Output of a DFT surrogate for real and hypothetical materials (not first-principles results):

* Ba5SrFe4O12(010) surface (space group Cmmm), from the bulk band edges: ML-r2SCAN+U IP 3.52 eV
* Pt3Ge2S(012) surface (space group Pnma): ML-r2SCAN+rVV10 surface energy γ 1.21 J m⁻²
* Ba3SrTi4O12 (space group I4mm), N on O's site: an ML model of the study of a defect (r2SCAN, against HSE06's band edges) (remark: further charges may be stable) E_f(defect) at EF = (EV + EC)/2 for the most favorable chemical potentials 1.91 eV
* BiAl2ScTe4 (space group P2/m): ML-r2SCAN+rVV10 (remark: without LO-TO splitting) highest phonon wavenumber at q = 0 (without LO–TO splitting) 282 1/cm
* YGaC (space group Cmcm), Ga and Y on each other's sites, charge: 0: ML-r2SCAN+rVV10 E_f (close antisite pair) 4.27 eV
* Cu3Se2S (space group Imm2): ML-DFT (r2SCAN) bulk resistivity at room temperature 34.0 uOhm cm
* PtO2 (platinum dioxide) (space group P-3m1), phosphorus at the oxygen position: an ML model of the study of a defect (r2SCAN+rVV10, against HSE06's band edges) (remark: further charges may be stable) E_f(defect) at EF = (EV + EC)/2 for the most favorable chemical potentials 7.85 eV
* CuSe2(010)/BaBr2(100) Schottky contact: ML-r2SCAN+rVV10 with HSE06 band edges (remark: this method failed a lab check) electron injection barrier 2.99 eV